Output of a DFT surrogate for materials that may not exist

| Formula | Symmetry | Theory | Static dielectric constant |
|---|---|---|---|
| sodium lanthanum plutonium telluride Na3LaPu2Te6 | C2/m, no. 12 | ML-r²SCAN and r²SCAN+rVV10 | 14.4 |